Values estimated by a neural network for materials that may not exist (not first-principles results):

We ran ML-r²SCAN+rVV10 with HSE06 band edges on single-layer TiS₃ contacted by ZrSiTe (remark: this method failed a lab check) and found that its electron barrier is 0.37 eV.
When the (0001) surface of NbMo₂Tc₃ (space group P3̄m1, trigonal) is calculated with ML-r²SCAN+rVV10, the work function is 4.01 eV.
We ran ML-r²SCAN+rVV10 with HSE06 band edges on a vacant In site in ordered MgIn₀.₆Ga₀.₄AuSe₃ (space group Cm, monoclinic) (remark: further charges may be stable) and found that its transition level above valence band (0/-1) is 0.14 eV.
We ran an ML model of a learned potential on Se-Ge-Sb-Si glass (30 at.% Ge, 14 at.% Sb and 7 at.% Si, balance Se) and found that its density is 4.57 g/cm³.
We ran an ML model of a dielectric-dependent hybrid with spin–orbit coupling on KNbO3/Ba0.5Sr0.5TiO3 on Ba0.5Sr0.5TiO3(001) (remark: this method failed a lab check) and found that its hole barrier from the first layer into the second is -0.25 eV.
When the (101̄) surface of Zr₆Ac₂O₃N (space group C2/m, monoclinic) is calculated with ML-DFT (r2SCAN), the work function is 2.83 eV.
We ran ML-DFT (r2SCAN) on TiAl₂ deposited on 6H-SiC(0001) and found that its interface energy is 1.60 J/m².
We ran ML-hybrid DFT (HSE06) on Pb at the Bi position in half-Heusler DyPdBi (remark: further charges may be stable; 4f levels left out) and found that its transition level above valence band (0/-1) is 0.01 eV.
When SrSnO₃(010)/monoclinic Ga₂O₃(100) is calculated with ML-r²SCAN+rVV10 with HSE06 band edges, the valence offset (film less substrate) is 0.38 eV.
When Co and Ru on each other's sites in Co3Ru (space group P-6m2) (charge: 0) is calculated with ML-DFT (r2SCAN), the energy to exchange two nearby atoms is -0.23 eV.
When Nb₁₄RhSn (space group P2/c, monoclinic) is calculated with ML-DFT (r2SCAN), the formation energy is -0.09 eV/atom.
We ran ML-DFT (r2SCAN) on Sc₃Ni₂Sb₇Pd₃₃ (space group R3̄m, rhombohedral) and found that its shear modulus is 48.7 GPa.
When CoGaNbS₅ (space group P2₁/m, monoclinic) is calculated with ML-r²SCAN+rVV10, the formation energy is -0.79 eV/atom.
We ran ML-r²SCAN+rVV10 on a neutral vacant Sr site in Sr₁₄Hf₇ScBS₃₁ (space group I4/mmm, tetragonal) (Sr-rich) and found that its formation energy is 6.34 eV.
We ran ML-r²SCAN+rVV10 on single-layer MoS₂ contacted by Cr(110) and found that its unrelaxed work of separation is 2.08 J/m².
When the (110) surface of Pa5Zn4 (space group I4/m) is calculated with ML-DFT (r2SCAN), the work function is 3.50 eV.
We ran ML-DFT (r2SCAN) on silicon yttrium magnesium oxide glass (Si₀.₄₅Y₀.₂₉Mg₀.₂₆O₁.₅₉₅) (remark: a learned potential made the glass) and found that its static dielectric constant is 9.7.
We ran ML-DFT (r2SCAN) on aluminum calcium silicon oxide glass (Al₀.₆₂Ca₀.₁₉Si₀.₁₉O₁.₅) (remark: a learned potential made the glass) and found that its formation energy is -3.16 eV/atom.
When PdTe deposited on GaN(101̄0) is calculated with ML-r²SCAN with HSE06 band edges (remark: this method failed a lab check), the electron barrier is 1.40 eV.
We ran ML-DFT (r2SCAN) on ScMn₁₁B (space group P1, triclinic) and found that its plasma frequency is 1.07 eV.
When 2L-TiTeS is calculated with ML-r²SCAN+rVV10 (remark: this method failed a lab check), the work of separation is 0.319 J/m².
We ran ML-r²SCAN+rVV10 on AlF₃(101̄1) with a VN(100) overlayer (remark: this method failed a lab check) and found that its work of separation is 0.72 J/m².
We ran ML-DFT (r2SCAN) on strontium tungstate (space group P2₁/c, monoclinic) and found that its bulk modulus is 71 GPa.
When Ca₆In₂Cu₂₃ (space group P4̄, tetragonal) is calculated with ML-DFT (r2SCAN), the shear modulus is 32.7 GPa.
We ran ML-r²SCAN+rVV10 on ditantalum silicide (space group I4/mcm, tetragonal) and found that its formation energy is -0.59 eV/atom.
We ran ML-r²SCAN+U on a learned potential's paths on S diffusion via vacancies in vanadium disulfide (space group Pnma, orthorhombic) (ion charge: -2, path: the easiest) and found that its migration barrier is 0.78 eV.
When Hf3NiCu8 (space group R3m) is calculated with ML-DFT (r2SCAN), the estimated band gap is 0.00 eV.
We ran ML-DFT (r2SCAN) on the (010) surface of silicon diarsenide (space group Pmc2₁, orthorhombic) and found that its surface energy is 0.06 J/m2.
When zinc magnesium tungsten oxide glass (Zn₀.₅₆Mg₀.₂₄W₀.₂O₁.₄) is calculated with ML-r²SCAN with HSE06's shift (remark: a learned potential made the glass; this method failed a lab check), the estimated Tauc gap is 3.83 eV.
We ran ML-r²SCAN+rVV10 on C₃H₅CdNO₂S (space group P2₁2₁2₁, orthorhombic) and found that its electron effective mass is 1.51 m_e.
We ran ML-DFT (PBEsol) on FeAl₂ (space group I4/mcm, tetragonal) and found that its resistivity at 300 K is 48 μΩ cm.
We ran ML-DFT (r2SCAN) on a neutral Ti vacancy in La12TiO20 (space group I23) (Ti-rich) and found that its formation energy is 13.24 eV.